Learned estimates of DFT results for real and hypothetical materials (not calculations)

ML-r2SCAN run on divanadium nitride (V2N) (P-31m, No. 162) finished: bulk resistivity at room temperature = 35.6 uOhm cm
ML-r2SCAN+rVV10 run on CdIn2S3Cl2 (C2, No. 5) finished: heat of formation = -0.98 eV/atom
ML-r2SCAN+rVV10 run on Cs6F7 (P63/mmc, No. 194), (0001) slab finished: surface energy γ = 0.25 J/m^2
ML-r2SCAN run on AgNb/a-HfO2 (remark: a learned potential made the glass; this method failed a lab check) finished: effective work function = 3.83 eV
ML-r2SCAN+rVV10 run on CaGeSe2 (P63mc, No. 186), T/K = 300 finished: monoisotopic lattice thermal conductivity = 2.64 W m⁻¹ K⁻¹
ML-r2SCAN+rVV10 run on interface between CoAl(110) and NaTaO3(010) (orthorhombic perovskite type) (remark: this method failed a lab check) finished: work of separation = 0.63 J/m^2
ML-r2SCAN+rVV10 run on CuNiFeKrS4 (P21/m, No. 11) finished: heat of formation = -0.33 eV/atom
ML-r2SCAN+rVV10 with HSE06 band edges run on C2/c SrAl4O7(100) on C2/m Ga2O3(100) finished: hole barrier from SrAl4O7 into Ga2O3 = 0.51 eV
ML-r2SCAN+rVV10 with HSE06 band edges run on Hf2Al2Cu2SeS7 (Cm, No. 8), Al_i, under the most favorable growth conditions for the defect (remark: further charges may be stable) finished: defect formation energy with EF halfway between the VBM and CBM = 1.68 eV
ML-r2SCAN run on Ta2W5Mo5 (C2/m), Mo and W on each other's sites, charge: 0 finished: swap energy ΔE_swap for two nearby atoms = -0.10 eV
ML-r2SCAN+rVV10 run on Ba2N2Te (C2/m, No. 12), (40-3) slab, from the bulk band edges finished: IP = 2.89 eV
ML-r2SCAN+rVV10 run on amorphous lanthanum zirconium magnesium hafnium oxynitride (Zr/(La+Zr+Mg+Hf) = 0.3, Mg/(La+Zr+Mg+Hf) = 0.28, Hf/(La+Zr+Mg+Hf) = 0.11, N/(N+O) = 0.12) (remark: a learned potential made the glass) finished: tensile modulus = 109 GPa
ML-r2SCAN+rVV10 run on monolayer GeS on Cd(0001) finished: unrelaxed W_sep = 0.50 J/m^2
ML-r2SCAN run on a-Sr0.37Si0.33Al0.3O1.48 (remark: a learned potential made the glass) finished: estimated band gap including tail states = 4.19 eV
ML-r2SCAN run on Ge8Si4TeSe5S10 (P1, No. 1) finished: modulus of rigidity = 10.8 GPa
ML-HSE06 run on Pb2B2O7 (P21/m, No. 11), (10-1) slab, from the bulk band edges finished: IP = 8.28 eV
ML-r2SCAN+rVV10 with HSE06 band edges run on AlGaS3 (Cmc21, No. 36), S_Ga (remark: further charges may be stable) finished: transition level ε(0/+1) measured from the VBM = 1.13 eV
an ML model of a learned potential run on amorphous Si40Sc38La22 oxynitride with 27% N finished: density = 4.14 g/cm3
ML-r2SCAN run on Ba8RhAl2Ag (P2/m, No. 10) finished: heat of formation = -0.15 eV/atom
ML-HSE06 + spin-orbit coupling run on junction between AlxGa1−xAs (x = 0.1875) and GaAs, pseudomorphic on Si0.75Ge0.25(001) (remark: this method failed a lab check) finished: hole barrier from Al0.1875Ga0.8125As into GaAs = -0.10 eV
ML-r2SCAN run on Sr4Zn3Ge (Pmm2, No. 25) finished: bulk modulus B = 29.3 GPa
ML-HSE06 run on NASICON-type SrZr4(PO4)6 finished: estimated electronic band gap = 6.48 eV
ML-r2SCAN run on UCoGa (P-62m, No. 189) finished: plasma energy = 1.91 eV
ML-r2SCAN+D4 run on NpO2At (Pnma, No. 62), (010) slab finished: IP = 5.80 eV
ML-r2SCAN run on Mo5Ga3C (P63/mcm, No. 193), neutral V_Ga, Ga-rich finished: formation enthalpy = 1.75 eV
ML-r2SCAN run on niobium phosphide (NbP) (P4/nmm, No. 129), (001) slab finished: surface energy γ = 0.95 J/m^2
ML-r2SCAN+rVV10 run on K5Sn2 (R-3m, No. 166) finished: heat of formation = -0.22 eV/atom
an ML model of a learned potential run on amorphous Al65Co35 oxynitride with 28% N finished: density = 3.43 g/cm3
ML-r2SCAN+rVV10 with HSE06 band edges run on ordered In0.875Al0.125As (F-43m, No. 216), Sn_In (remark: further charges may be stable) finished: transition level ε(-1/0) measured from the VBM = 1.13 eV
ML-r2SCAN run on MgEr on top of SiGe(001) finished: areal energy density of the interface = -1.16 J/m^2
ML-HSE06 run on Ra3Pa6As4N8 (P63/m, No. 176) finished: estimated electronic band gap = 1.30 eV
ML-r2SCAN run on a-Mo0.56N0.44 (remark: a learned potential made the glass; the modulus is about 15% above a fully relaxed glass's) finished: tensile modulus = 216 GPa